compound	method	remark	E_c(Ga0.7B0.3O1.5) - E_c(Si) [eV]
Ga0.7B0.3O1.5/Si gate stack	ML-r²SCAN with hybrid band edges	a learned potential made the glass; this method failed a lab check	0.14